Estimates for ideal, clean interfaces

fcc Co(110) deposited on TlF<sub>3</sub>(101)
functional: surrogate r2SCAN+rVV10
remark: this method failed a lab check: work of separation
work of separation (WoS): 2.75 J/m2

Fddd SrN6(011) on Fm-3m PbS(110)
functional: surrogate r2SCAN+rVV10
work of separation (WoS): 0.51 J/m2

LaSe(100) deposited on TbN(100)
functional: surrogate r2SCAN+rVV10
remark: this method failed a lab check: work of separation
work of separation (WoS): 1.1 J/m2

IrGe(011) deposited on Ni<sub>2</sub>Si(100)
functional: surrogate r2SCAN+rVV10
work of separation (WoS): 3.1 J/m2

YPt<sub>2</sub>(110) deposited on YGa<sub>2</sub>(10-11)
functional: surrogate r2SCAN+rVV10
work of separation (WoS): 2.86 J/m2

Ag(001) in contact with SrF<sub>2</sub>(110)
functional: surrogate r2SCAN+rVV10
remark: this method failed a lab check: a work of adhesion's change between two substrates
interfacial cleavage energy: 0.46 J/m2

Fm-3m Ag(110) on Pm-3n V3Sb(110)
functional: surrogate r2SCAN+rVV10
work of separation (WoS): 3.53 J/m2

Mo<sub>2</sub>C(010) deposited on Rb<sub>2</sub>S(111)
functional: surrogate r2SCAN+rVV10
remark: this method failed a lab check: work of separation
work of separation (WoS): 0.92 J/m2

Sb(0001) deposited on Ir(110)
functional: surrogate r2SCAN+rVV10
work of separation (WoS): 2.54 J/m2

Fm-3m Na2Te(110) on R-3m B(11-20)
functional: surrogate r2SCAN+rVV10
work of separation (WoS): 0.85 J/m2

F-43m BeS(100) on Pmc21 AlInN2(010) [wurtzite (10-10)]
functional: surrogate r2SCAN+rVV10
work of separation (WoS): 2.1 J/m2

Fm-3m LaTe(100) on Pmmn Ag3Sn(100)
functional: surrogate r2SCAN+rVV10
work of separation (WoS): 1.14 J/m2

Pt<sub>6</sub>Si<sub>5</sub>(001) deposited on LaOF(101)
functional: surrogate r2SCAN+rVV10
remark: this method failed a lab check: work of separation
work of separation (WoS): 1.33 J/m2

YH<sub>2</sub>(110) deposited on SrF<sub>2</sub>(110)
functional: surrogate r2SCAN+rVV10
remark: this method failed a lab check: work of separation
work of separation (WoS): 0.85 J/m2

CoGe<sub>2</sub>(110) deposited on FeSe<sub>2</sub>(101)
functional: surrogate r2SCAN+rVV10
remark: this method failed a lab check: work of separation
work of separation (WoS): 1.83 J/m2

TiRu(110) deposited on Rb<sub>2</sub>PbCl<sub>6</sub>(110)
functional: surrogate r2SCAN+rVV10
remark: this method failed a lab check: work of separation
work of separation (WoS): 2.14 J/m2